Estimated by a model fitted to DFT

| Formula | Space group | System | Functional | Remark | Result |
|---|---|---|---|---|---|
| monoclinic HfO₂ | - | Hf-site Be neighboring Hf-site In (BeHf–InHf) | estimated HSE06 hybrid DFT | - | pair binding energy (positive means attraction) for n-type limit, EF = Ec -0.15 eV |
| rutile GeO2 | P42/mnm | C on O's site next to Ga on Ge's site | ML-estimated HSE06 hybrid DFT | shallow levels aren't counted | transition level ε(+1/-1) measured from the VBM 2.38 eV |
| wurtzite AlN | P63mc | Be on Al's site next to Na on Al's site | ML-predicted HSE06 hybrid DFT | - | pair binding energy (positive means attraction) for Be_Al× + Na_Al× → (Be_Al-Na_Al)× 0.83 eV |
| wurtzite ZnO | P63mc | Ta on Zn's site next to Ta on Zn's site | ML-estimated HSE06 hybrid DFT | - | pair binding energy (positive means attraction) for Ta_Zn•• + Ta_Zn••• → (Ta_Zn-Ta_Zn)••••• -2.23 eV |
| 4H-SiC | P63mc | B on Si's site next to interstitial F | surrogate HSE06 hybrid DFT | - | pair binding energy (positive means attraction) for EF = Ev + Eg/2 0.66 eV |
| cubic diamond (C) | - | substitutional S impurity neighboring the Li interstitial (S_C–Liᵢ) | ML-estimated HSE06 hybrid DFT | shallow levels aren't counted | transition level ε(+1/0) measured down from the CBM 1.71 eV |
| bixbyite In₂O₃ | Ia3̄, cubic | In-site Li neighboring O-site S (LiIn–SO) | surrogate HSE06 hybrid DFT | - | pair binding energy (positive means attraction) for Li_In• + S_O•••• → (Li_In-S_O)••••• 5.58 eV |
| β-Ga2O3 | C2/m | La on Ga's site next to Li on Ga's site | ML-estimated HSE06 hybrid DFT | shallow levels aren't counted | transition level ε(+1/0) measured down from the CBM 3.01 eV |
| Si2N2O | Cmc21 | Ge on Si's site next to P on Si's site | ML-predicted HSE06 hybrid DFT | shallow levels aren't counted | transition level ε(-1/-3) measured from the VBM 5.93 eV |
| 2H-MoS₂ | - | Mo-site Nb neighboring Mo-site Sc (NbMo–ScMo) | estimated HSE06 hybrid DFT | - | pair binding energy (positive means attraction) for Nb_Mo′ + Sc_Mo′′ → (Nb_Mo-Sc_Mo)′′′ -0.94 eV |
| diamond-cubic Ge | Fd-3m | Sb on Ge's site next to Ti on Ge's site | ML-predicted HSE06 hybrid DFT | - | pair binding energy (positive means attraction) for neutral pair from neutral constituents 0.13 eV |
| ceria (CeO₂) | - | Ce-site Ta neighboring a missing O atom (TaCe–VO) | ML-estimated HSE06 hybrid DFT | shallow levels aren't counted | transition level ε(+3/+1) measured down from the CBM 0.71 eV |
| fluorite-type CaF₂ | - | Zr diffusing interstitially, doubly positive | estimated r2SCAN meta-GGA | - | migration barrier 2.27 eV |
| diamond cubic Si | - | substitutional Mg impurity neighboring the Na interstitial (Mg_Si–Naᵢ) | ML-HSE06 hybrid DFT | shallow levels aren't counted | transition level ε(0/-1) measured from the VBM 0.26 eV |
| MgO | Fm-3m | interstitial H next to interstitial H | ML-estimated HSE06 hybrid DFT | shallow levels aren't counted | transition level ε(+2/0) measured from the VBM 3.77 eV |
| monoclinic ZrO₂ | P2₁/c, monoclinic | Zr-site W neighboring the H interstitial (W_Zr–Hᵢ) | ML-HSE06 hybrid DFT | - | pair binding energy (positive means attraction) for W_Zr• + Hᵢ• → (W_Zr-Hᵢ)•• -0.02 eV |